Surrogate-model predictions

At the ML-predicted r²SCAN level, migration of the Br_O–V_O pair in rutile tin dioxide (3+ charge state) shows a migration barrier of 2.28 eV.

According to estimated HSE, a defect pair of a hydrogen interstitial and a potassium interstitial in diamond (carbon) (remark: shallow levels aren't counted) has a (2+/1+) charge transition level below the CBM of 4.77 eV.

According to estimated HSE, a defect pair of a substitutional beryllium impurity at the hafnium site and the hafnium vacancy in m-hafnium oxide has a binding energy (neutral pair from neutral constituents, positive means attraction) of 1.62 eV.

At the ML-estimated HSE level, a defect pair of a substitutional carbon impurity at the silicon site and a substitutional tellurium impurity at the nitrogen site in β-silicon nitride (space group P6_3/m) shows a binding energy (C_Si^• + Te_N^•• ⇌ (C_Si–Te_N)^•••, positive means attraction) of 1.95 eV.

At the estimated HSE level, vanadium hopping between interstitial positions in rhombohedral lanthanum aluminate (1+ charge state) shows a migration barrier of 1.6 eV.

At the surrogate r²SCAN level, Cr migration by the interstitial mechanism in TiO2 (space group P42/mnm) (rutile, charge +1) shows a migration barrier of 1.21 eV.

At the ML-predicted HSE level, Be on In's site next to Mg on In's site in bixbyite In2O3 (space group Ia-3) shows a binding energy (neutral pair from neutral constituents, positive means attraction) of 0.93 eV.

According to ML-HSE, a defect pair of a substitutional iron impurity at the yttrium site and a carbon interstitial in cubic yttrium oxide (space group Ia-3) (remark: shallow levels aren't counted) has a (0/1-) charge transition level below the CBM of 2.33 eV.

At the ML-predicted HSE level, a defect pair of a substitutional silicon impurity at the aluminum site and a lithium interstitial in aluminum nitride (remark: shallow levels aren't counted) shows a (2+/0) charge transition level above the VBM of 4.53 eV.

According to estimated HSE, P migration by the interstitial mechanism in SiC (space group P63mc) (4H, charge +1) has a migration barrier of 1.76 eV.

At the estimated HSE level, a defect pair of a substitutional rhenium impurity at the gallium site and a substitutional yttrium impurity at the gallium site in gallium antimonide shows a binding energy (Re_Ga^•• + Y_Ga^× ⇌ (Re_Ga–Y_Ga)^••, positive means attraction) of 0.06 eV.

According to ML-predicted r²SCAN, migration of the Mo_Ge–V_Ge pair in germanium (neutral charge state) has a migration barrier of 1.62 eV.

According to surrogate HSE, a defect pair of an oxygen-on-aluminum antisite and an oxygen self-interstitial in corundum (alumina) has a binding energy (EF = Ev + Eg/2, positive means attraction) of 3.12 eV.

At the estimated HSE level, a defect pair of a substitutional fluorine impurity at the oxygen site and a substitutional strontium impurity at the zinc site in zinc oxide shows a binding energy (F_O^• + Sr_Zn^× ⇌ (F_O–Sr_Zn)^•, positive means attraction) of 0.28 eV.

At the estimated r²SCAN level, tungsten hopping between interstitial positions in zinc selenide (2+ charge state) shows a migration barrier of 1.04 eV.

At the ML-predicted HSE level, a defect pair of a substitutional phosphorus impurity at the gallium site and a potassium interstitial in monoclinic gallium oxide (remark: shallow levels aren't counted) shows a (3+/1+) charge transition level below the CBM of 0.96 eV.

At the ML-HSE level, C on F's site next to Mo on Ca's site in CaF2 (space group Fm-3m) (remark: shallow levels aren't counted) shows a (1+/0) charge transition level below the CBM of 4.51 eV.

According to ML-predicted HSE, a defect pair of the nitrogen vacancy and a manganese interstitial in h-boron nitride (space group P6_3/mmc) (remark: shallow levels aren't counted) has a (1+/0) charge transition level above the VBM of 3.84 eV.

At the ML-HSE level, Be on Sr's site next to Sc on Sr's site in tetragonal SrTiO3 (space group I4/mcm) shows a binding energy (n-type limit, EF = Ec, positive means attraction) of -0.01 eV.

At the ML-predicted HSE level, a defect pair of a substitutional copper impurity at the tin site and a substitutional indium impurity at the tin site in tetragonal tin monoxide shows a binding energy (Cu_Sn^× + In_Sn′ ⇌ (Cu_Sn–In_Sn)′, positive means attraction) of 0.12 eV.

At the ML-estimated HSE level, a defect pair of the oxygen vacancy and a potassium interstitial in low quartz (silica) (remark: shallow levels aren't counted) shows a (1+/0) charge transition level below the CBM of 1.73 eV.

According to ML-estimated HSE, Li on Ga's site next to P on As's site in zinc-blende GaAs (space group F-43m) has a binding energy (neutral pair from neutral constituents, positive means attraction) of 0.41 eV.

At the ML-predicted HSE level, C migration by the interstitial mechanism in InP (space group F-43m) (zinc-blende, charge -2) shows a migration barrier of 1.38 eV.

At the ML-estimated HSE level, a defect pair of a substitutional tellurium impurity at the arsenic site and a substitutional tungsten impurity at the aluminum site in aluminum arsenide shows a binding energy (Te_As^• + W_Al′ ⇌ (Te_As–W_Al)^×, positive means attraction) of 0.9 eV.